Estimated by a model fitted to DFT

When interstitial O next to interstitial vanadium (V, which isn't a vacancy) in monoclinic HfO2 [P21/c] is calculated with ML-estimated HSE06, the binding energy Eb for Oᵢ[−2] + vanadiumᵢ[+2] ⇌ (Oᵢ-vanadiumᵢ)[0] (positive if bound) is 1.53 eV.

When the 1NN complex of La on the Hf sublattice with one In atom in place of a host Hf atom in zircon-type HfSiO4 is calculated with estimated HSE06, the binding energy in the neutral charge state is 0.38 eV.

We ran ML-predicted HSE06 on an extra O atom between lattice sites and the Ba_C substitutional defect side by side in 4H-SiC [P63mc] and found that its stabilization energy of the pair in Ba_C(+1) + O_i(0) → Ba_C–O_i(+1) is 1.87 eV.

When a complex of a single C atom replacing Si and the C-on-Si substitution at nearest-neighbour separation in β-Si3N4 is calculated with ML-HSE06, the reaction energy gain for C_Si(0) + C_Si(0) → C_Si–C_Si(0) is 0.48 eV.

We ran ML-predicted HSE06 on an interstitial Na atom and the As_O substitutional defect on neighbouring sites in alpha-quartz SiO2 [P3221] and found that its complex binding energy, As_O(+1) + Na_i(+1) → As_O–Na_i(+2) is -0.82 eV.

We ran ML-HSE06 on the Ni interstitial and substitutional Li on the Ga site on neighbouring sites in β-Ga2O3 and found that its binding energy (positive if they attract) (between neutral defects) is 5.77 eV.

We ran ML-predicted HSE06 on the La_C substitutional defect adjacent to an extra Cu atom between lattice sites in C [Fd-3m] and found that its binding energy for all-neutral constituents is 3.54 eV.

We ran ML-predicted HSE06 on the boron vacancy beside niobium in place of one boron atom in h-BN [P63/mmc] and found that its fixed-charge binding energy (q = 0) is 3.99 eV.

We ran ML-predicted HSE06 on the Cr_Ge-Cr_i complex in diamond-cubic Ge [Fd-3m] and found that its binding energy of the +1 complex is 0.62 eV.

We ran estimated HSE06 on Cu substituting for La directly beside Ge occupying one Al site in rhombohedral LaAlO3 and found that its binding energy (positive if they attract) (Cu_La(-2) + Ge_Al(+1) → Cu_La–Ge_Al(-1)) is 0.5 eV.

When a manganese interstitial beside aluminum on the hafnium site in Hf0.5Zr0.5O2 in hafnia's polar orthorhombic form, with Hf and Zr in alternate (001) planes is calculated with estimated HSE06, the energy gain upon Al_Hf(0) + Mn_i(+4) → Al_Hf–Mn_i(+4) is 2.13 eV.

We ran surrogate HSE06 on substitutional Ca on the Al sublattice paired with a P atom occupying a N site in wurtzite AlN [P63mc] and found that its binding energy (positive if they attract) (Fermi level at the valence band's top) is 3.12 eV.

When the Nb-on-Y substitution adjacent to Nb substituting for Y in bixbyite Y2O3 is calculated with surrogate HSE06, the binding energy (positive if they attract) (Nb_Y(+1) + Nb_Y(+1) → Nb_Y–Nb_Y(+2)) is 0.17 eV.

When Sn at a site normally held by Ge directly beside an extra Cu atom between lattice sites in SiGe, ordered as zinc blende (the real alloy is random) is calculated with ML-predicted HSE06, the binding energy at E_F = the conduction band's bottom is 0.12 eV.

When the F_As-Cu_i complex in cubic BAs [F-43m] is calculated with surrogate HSE06, the complex binding energy, F_As(-1) + Cu_i(+1) → F_As–Cu_i(0) is 1.82 eV.

When substitutional silicon on the zinc sublattice next to titanium on the indium site in crystalline InGaZnO4, with Ga and Zn ordered in rows is calculated with surrogate HSE06, the binding energy of the pair in charge state +3 is -0.47 eV.

When the Hf_Zr-Na_i pair in monoclinic ZrO2 [P21/c] is calculated with ML-estimated HSE06, the binding energy (positive if they attract) (between neutral defects) is 0.03 eV.

We ran ML-HSE06 on the Li_Si-N_O complex in orthorhombic Si2N2O and found that its E_B (neutral) is 2.17 eV.

We ran estimated HSE06 on C on Al's site next to interstitial F in alpha-Al2O3 [R-3c] and found that its binding energy with pair and constituents neutral is 4.78 eV.

We ran ML-predicted HSE06 on a nearest-neighbor pair of substitutional niobium on the germanium sublattice and molybdenum at a germanium site in alpha-quartz GeO2 [P3121] and found that its binding energy associated with Mo_Ge(0) + Nb_Ge(+1) → Mo_Ge–Nb_Ge(+1) is 0.36 eV.

We ran estimated HSE06 on Na on Zn's site next to Na on Zn's site in cubic ZnS and found that its energy gain upon Na_Zn(-1) + Na_Zn(-1) + h⁺ → Na_Zn–Na_Zn(-1) is -0.03 eV.

We ran ML-HSE06 on a complex of N on the As site and an extra, interstitial Mn atom in CuAu-I ordered InGaAs2 [P-4m2] (an ordered alloy) and found that its binding energy (positive if they attract) (N_As(0) + Mn_i(+1) → N_As–Mn_i(+1)) is 0.44 eV.

We ran ML-HSE06 on Ag on Ga's site next to Hf on Ga's site in zinc-blende GaSb and found that its complex binding energy for total charge -1 is 0.46 eV.

When manganese at a zinc site next to tellurium on the oxygen site in wurtzite ZnO is calculated with surrogate HSE06, the binding energy (positive if they attract) (Mn_Zn(+1) + Te_O(0) → Mn_Zn–Te_O(+1)) is 0.71 eV.